Throughout this document, values are a machine-learned model's estimates of what the named functional would produce, not calculations or measurements. Some random noise has been added.

With exchange and correlation described by ML-predicted r2SCAN+rVV10, the interfacial work of separation (both surfaces relaxed, impurity retained by the one that binds it more strongly) for Mo(110) bonded to CrB-type NbB(111) with 2.9 atoms/nm² of N in between (remark: this method has passed no lab check, and failed one on pairs that react) is about 4.5 J/m2.
Note that the ML-predicted HSE06 defect-pair binding energy (all species neutral, positive for attraction) for one B atom in an interstitial position adjacent to the Mn_B substitutional defect in zinc-blende BAs is 1.58 eV.
The ML-predicted r2SCAN+rVV10 data give the relaxed work of separation for the Cu(111)/C40-type TaSi2(0001) boundary decorated with N at 2.5 atoms per nm² (remark: this method has passed no lab check, and failed one on pairs that react) as 2.69 J/m2.
Property: segregation energy (dopant energy at the best interface site minus that inside the semiconductor); system: an extra Li atom between lattice sites at the Si(110) face beneath a layer of ScAg (remark: an idealized interface); ML-predicted r2SCAN value: -0.07 eV.
Our ML-predicted HSE06 estimate of the binding energy (drop in energy from two distant neutral defects to one neutral pair) for the 1NN complex of one Co atom in place of a host Si atom with one Li atom in an interstitial position in zircon, ZrSiO4 is 5.7 eV.
System: the nearest-neighbour configuration of F on the O sublattice and the Pd-on-Ce substitution in CeO2 (remark: all defects neutral); functional: ML-predicted HSE06; defect-pair binding energy: about 1.4 eV.
Property: solute segregation energy (energy with the dopant at its preferred interface site less that with it in the semiconductor); system: Mo at an interstitial site placed at the Rh2Ge (Co2Si type)-on-Ge(111) interface (remark: an idealized interface); ML-predicted r2SCAN value: -2.2 eV.
We consider the Ni(111)/Si3N4(0001) (α-silicon nitride structure) interface with H impurities at 7.7e14 cm⁻² (remark: this method failed its lab check), for which the ML-predicted r2SCAN+rVV10 relaxed work of separation is 1.68 J/m².
